Machine-learning estimates, not calculations

According to ML-estimated r²SCAN+rVV10, P4/nmm LaOCl(001) on C2/c V2Se9(110) has an ideal work of separation of 0.21 J m-2.

At the ML-estimated r²SCAN+rVV10 level, TaTe4(100) grown on NiS(10-11) shows an ideal work of separation of 0.52 J m-2.

At the ML-estimated r²SCAN+rVV10 level, TiAl(110) grown on GaSb(100) (remark: this method failed a lab check: work of separation) shows an ideal work of separation of 1.85 J m-2.

According to ML-estimated r²SCAN+rVV10, NiTe2(0001) grown on Cr2AlC(0001) has an ideal work of separation of 2.67 J m-2.

At the ML-estimated r²SCAN+rVV10 level, ScVO4(110) grown on SrSi6N8(100) shows an ideal work of separation of 2.16 J m-2.

According to ML-estimated r²SCAN+rVV10, InGaAs2(100) [zincblende (110)] grown on LiI(100) has an ideal work of separation of 0.25 J m-2.

At the ML-estimated r²SCAN+rVV10 level, a film of Os(0001) on ThO2(111) (remark: this method failed a lab check: a work of adhesion's change between two substrates) shows an ideal work of separation of 1.21 J m-2.

At the ML-estimated r²SCAN+rVV10 level, P63/mmc Ti(0001) on Fm-3m HfB12(100) shows an ideal work of separation of 6.05 J m-2.